orthorhombic InAsSe₃ (space group Fdd2) was studied in ML-r²SCAN+rVV10, where its Debye temperature TD equals 167 K. tetragonal Pd₇Gd (space group I4/mmm) was studied in ML-DFT (r2SCAN), where its Debye temperature TD equals 264 K. Within ML-r²SCAN+rVV10, monoclinic Re₇H₈O₄Ge (space group P2₁) is found to have a Debye temperature TD of 325 K. Zr13U2Sb3C6N6 (space group Cm) was studied in ML-DFT (r2SCAN), where its Debye temperature TD equals 466 K. rhombohedral CuMgPdZr (space group R3m) was studied in ML-DFT (r2SCAN), where its Debye temperature TD equals 300 K. monoclinic Sr₆YbSc(BO₃)₆ (space group C2/c) was studied in ML-DFT (r2SCAN), where its Debye temperature TD equals 465 K. monoclinic ScRuPtSi (space group Cm) was studied in ML-DFT (r2SCAN), where its Debye temperature TD equals 385 K. Within ML-r²SCAN+rVV10, SHg2Bi2 (space group I4/mmm) is found to have a Debye temperature TD of 105 K. Within ML-DFT (r2SCAN), tetragonal Hf₃Zr₂PtSe₆S₃ (space group I4̄m2) is found to have a Debye temperature TD of 235 K. Within ML-DFT (r2SCAN), Fe6GaSn2 (space group P-62m) is found to have a Debye temperature TD of 309 K. Within ML-r²SCAN+U, monoclinic K₃Sc₂Fe₂CoW₇O₃ (space group C2/m) is found to have a Debye temperature TD of 288 K. Within ML-DFT (r2SCAN), Re4Sn3Mo12Ir3Os2 (space group Pmmm) is found to have a Debye temperature TD of 405 K.